Estimated by a model fitted to DFT

## monoclinic HfO2 (P21/c), Y on Hf's site next to interstitial vanadium (V, which isn't a vacancy)
ML-predicted hybrid DFT (HSE06) results
remark: shallow levels aren't counted
(2+/+) double donor level above the valence band: 2.66 eV

## 4H-SiC (P63mc), Si_C substitutional defect and one Pd atom in place of a host Si atom side by side
ML-estimated HSE06 results
remark: shallow levels aren't counted
-1/-2 level relative to the VBM: 2.69 eV

## α-Al2O3, Hf in place of one Al atom paired with a Na atom at an interstitial site
surrogate HSE06 results
remark: shallow levels aren't counted
E(+1/0) − E_VBM: 6.21 eV

## bixbyite In2O3 (Ia-3), zinc at an indium site next to a Ni_i interstitial
ML-estimated HSE06 results
remark: shallow levels aren't counted
transition level for +1/0 relative to the VBM: 2.59 eV

## bulk 2H-MoS2, interstitial H beside Na at a Mo site
ML-HSE06 results
remark: shallow levels aren't counted
transition level above valence band (0/-1): 0.31 eV

## C (Fd-3m), Si_C-Fe_i complex
ML-predicted HSE06 results
remark: shallow levels aren't counted
+2/+1 level, VBM-referenced: 0.88 eV

## HfZrO4 (Pc), vacancy on the Zr sublattice as a nearest neighbour of one Sc atom in place of a host Hf atom, an ordered alloy
ML-HSE06 results
remark: shallow levels aren't counted
-2/-3 level, VBM-referenced: 1.92 eV

## wurtzite GaN, In_Ga substitution next to an extra, interstitial Cr atom
ML-HSE06 results
remark: shallow levels aren't counted
(+2/+1) level measured from the valence band maximum: 1.66 eV

## InGaZnO4 (P2/m), W at a site normally held by In immediately neighbouring Ga occupying one Zn site, an ordered alloy
ML-HSE06 results
remark: shallow levels aren't counted
transition level above valence band (+3/+2): 2.31 eV

## rutile GeO2 (P42/mnm), complex of Ga substituting for Ge and the As_O substitutional defect at nearest-neighbour separation
ML-estimated HSE06 results
remark: shallow levels aren't counted
position of the +2/0 level above the VBM: 1.75 eV

## zinc-blende InP (F-43m), N_i interstitial beside a Cl interstitial
surrogate HSE06 results
remark: shallow levels aren't counted
location of ε(+1/0) above the valence band edge: 0.31 eV

## quartz (SiO2) (P3221), interstitial Cu next to interstitial O
ML-HSE06 results
remark: shallow levels aren't counted
transition level for 0/-1 relative to the VBM: 3.94 eV

## monoclinic ZrO2, first-neighbour pair formed by Sn occupying one Zr site and Ta substituting for Zr
ML-predicted HSE06 results
remark: shallow levels aren't counted
thermodynamic charge transition level (-1/-2) from the valence band: 4.92 eV

## diamond cubic Si (Fd-3m), interstitial Be next to interstitial Cl
ML-predicted HSE06 results
remark: shallow levels aren't counted
+1/0 ionization level above the VBM: 1.13 eV